Machine-learning estimates, not calculations

When the Mn_Ga-Zr_Ga pair in wurtzite GaN (P63mc) is calculated with ML-estimated HSE06 (remark: shallow levels aren't counted), the transition level above valence band (+2/+1) is 0.41 eV.